Machine-learning estimates, not calculations

| Crystal | System | Theory | Remark | Transition level above valence band (+2/+1) [eV] |
|---|---|---|---|---|
| m-HfO2 | substitutional Fe on the Hf sublattice paired with a H interstitial | ML-HSE06 | shallow levels aren't counted | 0.35 |